Estimated by a model fitted to DFT

HfO2 (hafnium oxide) (Pca2_1), Sc on the Hf site next to W on the Hf site
functional: surrogate HSE06 hybrid DFT
binding energy of the complex ((Sc_Hf–W_Hf)¹⁻ from Sc_Hf¹⁻ + W_Hf⁰, energy cost of separating the pair): 0.04 eV

theta-Al2O3, F on the O site next to the Cr interstitial
functional: ML-predicted HSE06 hybrid DFT
remark: shallow levels aren't counted
(2+/1+) defect level above the top of the valence band: 3.96 eV

wurtzite ZnO (P6_3mc), Be interstitial next to the Ni interstitial
functional: ML-predicted HSE06 hybrid DFT
binding energy of the complex ((Be_i–Ni_i)²⁺ from Be_i²⁺ + Ni_i⁰, energy cost of separating the pair): 0.17 eV

HfZrO4 (hafnium zirconium oxide) (Pc), Ta on the Zr site next to the Li interstitial, long-range-ordered alloy
functional: ML-HSE06 hybrid DFT
binding energy of the complex ((Ta_Zr–Li_i)³⁻ from Ta_Zr³⁻ + Li_i⁰, energy cost of separating the pair): 0.89 eV

h-BN (P63/mmc), Si on N's site next to Sr on B's site
functional: ML-predicted HSE06 hybrid DFT
binding energy of the complex ((Si_N–Sr_B)¹⁻ from Si_N⁰ + Sr_B¹⁻, energy cost of separating the pair): 1.73 eV

diamond cubic Si (Fd-3m), Cl on Si's site next to interstitial Fe
functional: ML-estimated HSE06 hybrid DFT
remark: shallow levels aren't counted
(2+/1+) defect level below the bottom of the conduction band: 0.78 eV

zinc-blende GaAs (F-43m), S on the As site next to the Co interstitial
functional: surrogate HSE06 hybrid DFT
binding energy of the complex (neutral pair from neutral constituents, energy cost of separating the pair): 0.02 eV

monoclinic ZrO2, Lu on the Zr site next to Nb on the Zr site
functional: ML-estimated HSE06 hybrid DFT
binding energy of the complex ((Lu_Zr–Nb_Zr)¹⁺ from Lu_Zr⁰ + Nb_Zr¹⁺, energy cost of separating the pair): 0.13 eV

alpha-quartz SiO2, F on the O site next to Na on the Si site
functional: surrogate HSE06 hybrid DFT
binding energy of the complex ((F_O–Na_Si)²⁺ from F_O¹⁺ + Na_Si¹⁺, energy cost of separating the pair): 1.58 eV

wurtzite AlN (P63mc), Sb on Al's site next to Ti on Al's site
functional: ML-estimated HSE06 hybrid DFT
remark: shallow levels aren't counted
(0/1−) defect level above the top of the valence band: 4.83 eV

cubic diamond (C), Be interstitial next to the Cr interstitial
functional: ML-estimated HSE06 hybrid DFT
binding energy of the complex ((Be_i–Cr_i)³⁺ from Be_i¹⁺ + Cr_i²⁺, energy cost of separating the pair): -1.18 eV

zinc-blende SiGe (F-43m), In on the Si site next to the Li interstitial, long-range-ordered alloy
functional: ML-predicted HSE06 hybrid DFT
binding energy of the complex (neutral pair from neutral constituents, energy cost of separating the pair): 1.55 eV